{"formula": "triclinic Ag6Cd3Se8Si3Te4", "sg": "P-1, #2", "xc": "ML-r2SCAN+rVV10", "m_e* [m_e]": 0.168}
{"formula": "orthorhombic Cr2O5Sr2", "sg": "Cmmm, #65", "xc": "ML-r2SCAN+U", "m_e* [m_e]": 1.49}
{"formula": "Cs3KTl4Cl10", "sg": "P21", "xc": "ML-r2SCAN+rVV10", "m_e* [m_e]": 1.10}
{"formula": "tetragonal Cl12F5Pb5Tl2V2", "sg": "P4/mmm, #123", "xc": "ML-r2SCAN+U+rVV10", "m_e* [m_e]": 0.81}
{"formula": "hexagonal Al4Au2MgO8Zn", "sg": "P-6m2, #187", "xc": "ML-DFT-r2SCAN", "m_e* [m_e]": 0.52}
{"formula": "triclinic C13H16N2S3", "sg": "P-1, #2", "xc": "ML-r2SCAN+rVV10", "m_e* [m_e]": 4.4}
{"formula": "K2Sr9V3ZnGe3O23", "sg": "P1", "xc": "ML-r2SCAN+U", "m_e* [m_e]": 10.2}
{"formula": "monoclinic C5H5N3O4", "sg": "P2_1/c, #14", "xc": "ML-DFT-r2SCAN", "m_e* [m_e]": 6.4}
{"formula": "trigonal Ag6F14Pd3", "sg": "P3, #143", "xc": "ML-DFT-r2SCAN", "m_e* [m_e]": 6.0}
{"formula": "rhombohedral RbScSe2", "sg": "R-3m, #166", "xc": "ML-r2SCAN+rVV10", "m_e* [m_e]": 0.68}
{"formula": "trigonal CrNaO7V2", "sg": "P-3, #147", "xc": "ML-r2SCAN+U", "m_e* [m_e]": 4.3}
{"formula": "tetragonal Cl5Cs2Rh", "sg": "P4/mmm, #123", "xc": "ML-DFT-r2SCAN", "m_e* [m_e]": 1.14}